Neural-network predictions for real and hypothetical materials (not first-principles results).

crystal & symmetry & case & functional & remark & transition level ε(1+/0) measured from the VBM [eV] \\
\hline
CdInPSe & R3m, rhombohedral & antisite selenium on the phosphorus sublattice (Se$_{\mathrm{P}}$) & ML-HSE06 hybrid DFT & further charges may be stable & 1.4 \\
BaMo$_{3}$O$_{10}$ & P2$_{1}$/c, monoclinic & ruthenium replacing molybdenum (Ru$_{\mathrm{Mo}}$) & ML-r²SCAN with HSE06 band edges & further charges may be stable & 1.6 \\
InGaTe$_{3}$ & Cc, monoclinic & gallium vacancy (V$_{\mathrm{Ga}}$) & ML-HSE06 hybrid DFT & further charges may be stable & 0.2 \\
Ba$_{2}$Mg$_{3}$F$_{10}$ & C2/m, monoclinic & fluorine vacancy (V$_{\mathrm{F}}$) & ML-r²SCAN with HSE06 band edges & further charges may be stable & 7.5 \\
BaSr$_{4}$Hf$_{2}$C$_{2}$O$_{13}$ & Cc, monoclinic & native oxygen interstitial (O$_{\mathrm{i}}$) & ML-HSE06 hybrid DFT & further charges may be stable & 0.7 \\
MgAs2 & I4122 & Te on As's site & ML-HSE06 hybrid DFT & further charges may be stable & 1.4 \\
MgHg$_{2}$CdTe$_{4}$ & I$\bar{4}$2m, tetragonal & indium replacing cadmium (In$_{\mathrm{Cd}}$) & ML-DD-RSH-CAM & further charges may be stable & 1.4 \\
NaZnSb & Pnma, orthorhombic & native zinc interstitial (Zn$_{\mathrm{i}}$) & ML-DD-RSH-CAM & further charges may be stable & 0.3 \\
AgMg2InTe4 & I-42m & Sc on In's site & ML-HSE06 hybrid DFT & further charges may be stable & 0.0 \\
SnSeS & P-6m2 & Se on Sn's site & ML-HSE06 hybrid DFT & further charges may be stable & 0.3 \\
ZnSnP$_{14}$ & Pnma, orthorhombic & sulfur replacing phosphorus (S$_{\mathrm{P}}$) & ML-DD-RSH-CAM & further charges may be stable & 1.5 \\
BaAuSF & Cmme, orthorhombic & neodymium replacing barium (Nd$_{\mathrm{Ba}}$) & ML-DD-RSH-CAM & further charges may be stable; 4f levels left out & 2.6 \\